| compound | space group | case | theory | remark | result |
|---|---|---|---|---|---|
| Zn2Pt10InSn3 | Pmmm, No. 47 | - | ML-r2SCAN | - | formation energy -0.45 eV/atom |
| NaTlBr4 | Pnma, No. 62 | (0 0 1)-oriented surface | ML-r2SCAN+rVV10 | - | ionization potential 7.55 eV |
| Li3N | P6_3/mmc, No. 194 | (10-11)-oriented surface, from the bulk band edges | ML-r2SCAN | - | ionization potential 2.55 eV |
| Pd31Sb | Pm-3m, No. 221 | - | ML-r2SCAN | - | estimated band gap 0.00 eV |
| glassy Si–Sb–Te–Se (13 at.% Si, 25 at.% Sb, 50 at.% Te and 12 at.% Se) | - | - | ML-r2SCAN+D3 | a learned potential made the glass | formation energy -0.04 eV/atom |
| WSi2 (110)/1L-SnSe | - | - | ML-r2SCAN+rVV10 with HSE06 band edges | this method failed a lab check | electron barrier 0.58 eV |
| YbRhIn5 | P4/mmm, No. 123 | (0 0 1)-oriented surface | ML-r2SCAN | - | work function 3.84 eV |
| Sr2Zn4AlO3 | P-4m2, No. 115 | - | ML-r2SCAN | - | plasma frequency 4.21 eV |
| Li8Be4Ga7P17 | Pca2_1, No. 29 | - | ML-r2SCANh | without LO-TO splitting | highest zone-center phonon 588 cm-1 |
| interface of LaScO3 with PbTiO3, (001) orientation, at the in-plane lattice constant of KNbO3 | - | - | an ML model of a dielectric-dependent hybrid with spin–orbit coupling | this method failed a lab check | electron barrier from the first layer into the second -2.78 eV |
| film of Zr3Cu4Si2 on SiGe (110) | - | - | ML-r2SCAN | - | interface energy 0.61 J/m² |
| hexagonal Dy (0001)/orthorhombic AlTaO4 (010) | - | - | ML-r2SCAN+rVV10 with HSE06 band edges | this method failed a lab check; 4f levels left out | electron barrier 0.46 eV |